According to ML-r2SCAN, Zr2V3Si4 [P-3m1] has a bulk over shear modulus of 1.47.